Surrogate-model predictions

diamond cubic elemental silicon [Fd-3m, No. 227], nearest-neighbor Zn_Si–Sb_Si pair
functional: estimated hybrid DFT (HSE06)
E_bind (positive = bound) for (Sb_Si-Zn_Si)′ formed from Sb_Si^• + Zn_Si′′: 1.2 eV

monoclinic hafnium(IV) oxide, nearest-neighbor Co_i–In_Hf pair
functional: ML-predicted hybrid DFT (HSE06)
E_bind (positive = bound) for (In_Hf-Co_i)^× formed from In_Hf′ + Co_i^•: 0.47 eV

monoclinic ZrO2 [P21/c], C on Zr's site next to interstitial O
functional: ML-estimated hybrid DFT (HSE06)
E_bind (positive = bound) for (C_Zr-O_i)^•• formed from C_Zr^× + O_i^••: 1.28 eV

zinc-blende InP [F-43m], Nb on In's site next to Nb on In's site
functional: ML-estimated hybrid DFT (HSE06)
E_bind (positive = bound) for (Nb_In-Nb_In)^•• formed from Nb_In^• + Nb_In^•: 0.21 eV

zinc-blende GaP [F-43m], In on Ga's site next to interstitial Co
functional: estimated hybrid DFT (HSE06)
E_bind (positive = bound) for EF = Ev + Eg/2: 0.05 eV

cubic cadmium(II) telluride, nearest-neighbor Br_Te–Al_Cd pair
functional: estimated hybrid DFT (HSE06)
E_bind (positive = bound) for neutral pair from neutral constituents: -0.09 eV

corundum (aluminum(III) oxide), nearest-neighbor Na_i–Si_Al pair
functional: surrogate hybrid DFT (HSE06)
E_bind (positive = bound) for (Si_Al-Na_i)^•• formed from Si_Al^• + Na_i^•: -0.34 eV

HfSiO4 [I41/amd], Fe on Hf's site next to Mo on Hf's site
functional: ML-estimated hybrid DFT (HSE06)
E_bind (positive = bound) for (Fe_Hf-Mo_Hf)′′′′ formed from Fe_Hf′′ + Mo_Hf′′: -0.93 eV

wurtzite gallium mononitride [P63mc, No. 186], nearest-neighbor Be_i–F_N pair
functional: surrogate hybrid DFT (HSE06)
E_bind (positive = bound) for (F_N-Be_i)^× formed from F_N^× + Be_i^•• + 2 e⁻: 1.22 eV

2H-MoS2 [P63/mmc], P on S's site next to interstitial K
functional: ML-predicted hybrid DFT (HSE06)
E_bind (positive = bound) for (P_S-K_i)^× formed from P_S′ + K_i^•: 0.54 eV

rhombohedral lanthanum aluminium oxide [R-3c, No. 167], nearest-neighbor Re_Al–Nb_Al pair
functional: ML-hybrid DFT (HSE06)
E_bind (positive = bound) for (Nb_Al-Re_Al)′ formed from Nb_Al^× + Re_Al′: 0.55 eV

4H-carborundum, nearest-neighbor B_C–Al_C pair
functional: ML-predicted hybrid DFT (HSE06)
E_bind (positive = bound) for n-type limit, EF = Ec: -0.5 eV

wurtzite aluminium nitride [P63mc, No. 186], nearest-neighbor Mo_Al–Be_Al pair
functional: surrogate hybrid DFT (HSE06)
E_bind (positive = bound) for EF = Ev + Eg/2: 0.68 eV

C [Fd-3m], Ti on C's site next to interstitial H
functional: ML-predicted hybrid DFT (HSE06)
E_bind (positive = bound) for EF = Ev + Eg/2: 0.44 eV

CuAu-I ordered GaInAs2 [P-4m2, No. 115], nearest-neighbor Re_Ga–Cl_As pair, alloy with ordered site occupancy
functional: ML-estimated hybrid DFT (HSE06)
E_bind (positive = bound) for neutral pair from neutral constituents: 0.7 eV

zinc-blende GaAs [F-43m], interstitial Co next to interstitial Cu
functional: estimated hybrid DFT (HSE06)
E_bind (positive = bound) for n-type limit, EF = Ec: 0.69 eV